* SnB [I-4m2]: ML-r²SCAN Debye temperature 380 K
* BaTm2PtO5 [P-421c]: ML-r²SCAN+U Debye temperature 366 K
* Zn24Ag4Pd5Rh15 [P4/mmm]: ML-r²SCAN Debye temperature 349 K
* Sr2Zn2Sb3 [C2/m]: ML-r²SCAN+rVV10 Debye temperature 241 K
* TaGa2Al [I-4m2]: ML-r²SCAN Debye temperature 444 K
* Ca9Ac4Ge3Cl6O18 [C2/m]: ML-r²SCAN Debye temperature 349 K
* Ga2LiSn4 [R-3m]: ML-r²SCAN Debye temperature 218 K
* NaO2 [P21/c]: ML-r²SCAN Debye temperature 340 K
* SrCu4Al8 [I4/mmm]: ML-r²SCAN Debye temperature 525 K
* GeAgF5 [Cmcm]: ML-r²SCAN+U Debye temperature 243 K
* La2Zn3AuAl4 [P4mm]: ML-r²SCAN Debye temperature 339 K
* CaMgNi(PO4)2 [P-1]: ML-r²SCAN+U Debye temperature 575 K
* Ta3O7F [Cm]: ML-r²SCAN Debye temperature 509 K
* Zr2Rh4Ni2B [C2/m]: ML-r²SCAN Debye temperature 401 K
* ordered Ta0.2Nb0.8C [Immm]: ML-r²SCAN Debye temperature 722 K
* Sc12Sb10SN [P2]: ML-r²SCAN Debye temperature 318 K
* YPd2AgGa2 [R-3m]: ML-r²SCAN Debye temperature 255 K
* YbMg10Zn14Ag2Au6 [P6/mmm]: ML-r²SCAN Debye temperature 272 K
* SrCu3Sn2 [C2/m]: ML-r²SCAN Debye temperature 245 K
* Sr3RuSn3Si2 [P-62m]: ML-r²SCAN Debye temperature 283 K
* C8H18N2S [P-1]: ML-r²SCAN+rVV10 Debye temperature 331 K
* Dy3Ga18Cu6Sn24Bi [P-4]: ML-r²SCAN Debye temperature 239 K
* Cd25Se8S12O5 [I-4]: ML-r²SCAN Debye temperature 198 K
* ScTi5Pd5 [C2/m]: ML-r²SCAN Debye temperature 323 K